None of the values below was calculated or measured; each is a machine-learned estimate of what the named method would yield. Some random noise has been added.

Based on ML-HSE06 hybrid DFT, the binding energy (positive if they attract) (between neutral defects) for interstitial H adjacent to interstitial S in 3C-silicon carbide is estimated at about 2.0 eV.
Within the ML-HSE06 hybrid DFT approximation, the association energy (positive if bound) for neutral defects for the cadmium-tungsten pair ($\mathrm{Cd_{Ge}}$–$\mathrm{W_{i}}$) in zinc-blende Si$_{0.5}$Ge$_{0.5}$ (F-43m, no. 216, ordered arrangement of the alloy atoms) takes the value 1.8 eV.
For interstitial Li trapped by a vacancy whose nearest neighbours include four S in diamond-cubic Ge (remark: all defects neutral), the stepwise interstitial binding energy at the ML-HSE06 hybrid DFT level of theory is about 1.8 eV.
The binding energy (positive if they attract) (between neutral defects) that ML-HSE06 hybrid DFT assigns to the Taᵢ–Cd_Si pair in zinc-blende Si₀.₅Ge₀.₅ (F4̄3m, No. 216, chemically ordered alloy) is 1.55 eV.
In the case of the potassium(110)/B-terminated ditantalum boride (001) interface with a sheet density of 8.2e14 O atoms per cm² (remark: not checked against measurements), the relaxed work of separation (cost per unit area of detaching the film, with the impurity on the more favourable face) from ML-r2SCAN meta-GGA is about 1.1 J m⁻².
With exchange and correlation described by ML-HSE06 hybrid DFT, the total binding energy (neutral cluster relative to all its separate neutral parts, positive if bound) for a single Zn2InV defect in Si is about 5.68 eV.
We consider dinickel silicide (210) covered first with 1/4 ML of Cl and then with gold(111) (remark: this method has passed no lab check, and failed one on pairs that react), for which the ML-r2SCAN+rVV10 impurity-modified work of separation is 1.5 J m⁻².
Here the binding energy (positive if they attract) (between neutral defects) for the complex formed by a Sr dopant on a Ga site and a C dopant on an O site in beta-gallium sesquioxide (C2/m) is given by ML-HSE06 hybrid DFT as 0.5 eV.
In the ML-HSE06 hybrid DFT description of a cadmium atom occupying a lanthanum lattice site complexed with a phosphorus atom occupying an aluminum lattice site (Cd_La–P_Al) in rhombohedral LaAlO3 (R-3c), the binding energy (neutral defects, energy cost of separating the pair) is about 4.8 eV.
For an interstitial O atom at the buried interface of niobium-covered germanium(111) (remark: an idealized interface), we find the ML-r2SCAN meta-GGA bulk-to-interface segregation energy to be -1.5 eV.
ML-r2SCAN meta-GGA predicts the work of separation for an interface holding 10.8 Ti atoms per square nanometre between tin(100) and tantalum disilicide (10-11) (remark: not checked against measurements) to be about 3.17 J m⁻².
